Surrogate-model predictions

Task: estimate the ML-HSE result for the (B_{Hf} + Ta_{Hf}) complex in ordered Hf0.5Zr0.5O2 (space group Pc) (chemically ordered alloy).
Answer: association energy (energy cost of separating the pair) for (B_{Hf}–Ta_{Hf})^{+} from B_{Hf}^{0} + Ta_{Hf}^{+} 0.31 eV

Task: estimate the ML-estimated r²SCAN result for Au migration by the interstitial mechanism in ZnSe (space group F-43m) (zinc-blende, charge +1).
Answer: migration barrier 0.45 eV